ML estimates for known or invented materials (not first-principles results)

With ML-r2SCAN, we obtain for the a-ZrO2/FeTi interface, with 2 O/nm² at the interface (remark: a learned potential made the glass) a unrelaxed work of separation of 4.1 J/m².
Calculations on KMg2AlSe4 (Pmn2_1) with ML-r2SCAN (remark: without LO-TO splitting) yield a highest zone-center phonon frequency of 388 cm-1.